1. CaZnF₄(001)/Y₂SiO₅(101̄) junction: ML-r²SCAN+rVV10 with HSE06 band edges Ev(film) - Ev(substrate) -2.24 eV
2. β-(AlₓIn₁₋ₓ)₂O₃ (x = 0.75)/β-(InₓGa₁₋ₓ)₂O₃ (x = 0.125) heterojunction, strained to β-In₀.₅Ga₁.₅O₃ (010): an ML model of a dielectric-dependent hybrid + SOC (remark: this method failed a lab check) Ec(second layer) - Ec(first layer) -1.02 eV
3. CsNa₃B₄S₁₆O₅₆ (space group Cm, No. 8): ML-r²SCAN0 static dielectric constant ε0 4.45
4. YVPt₂Al (space group I4̄m2, No. 119): ML-DFT-r2SCAN plasma frequency 2.73 eV
5. amorphous aluminum titanium oxide (Al₀.₇₂Ti₀.₂₈O₁.₆₄): ML-r²SCAN+rVV10 (remark: a learned potential made the glass) density (d) 3.43 g/cm^3
6. TbCuB₅O₁₀ (space group Ibam, No. 72): ML-DFT-HSE06 (remark: 4f levels left out) estimated energy band gap 4.48 eV
7. PbTe(100)/SrIn₂O₄(100) stack, coincidence cell 2: ML-r²SCAN+rVV10 (remark: this method failed a lab check) work of interfacial separation 1.09 J/m^2
8. MgIn/4H-SiC(0001): ML-DFT-r2SCAN interfacial energy per unit area (γ_int) 1.44 J/m^2
9. Sr4Y5Bi2Pt3Au4 (space group Immm): ML-r²SCAN+rVV10 G 25.3 GPa
10. Al0.125Ga0.875P/Al0.5Ga0.5P on Ge(110): ML-HSE06 + SOC (remark: this method failed a lab check) Ec(second layer) - Ec(first layer) -0.06 eV
11. SrScGaGeO₆ (space group P2₁/c, No. 14): ML-DFT-HSE06 estimated energy band gap 5.33 eV
12. SrCuAsGa3 (space group P-6m2): ML-DFT-r2SCAN r2SCAN plasma frequency 4.80 eV